a-Y0.9Zn0.1O1.45/InGaAs2 interface | ML-r²SCAN with hybrid band edges (remark: a learned potential made the glass; this method failed a lab check) | Ec(insulator) - Ec(semiconductor): 2.39 eV
amorphous CaSnO3 on 4H-SiC | ML-r²SCAN with hybrid band edges (remark: a learned potential made the glass; this method failed a lab check) | Ec(insulator) - Ec(semiconductor): -1.32 eV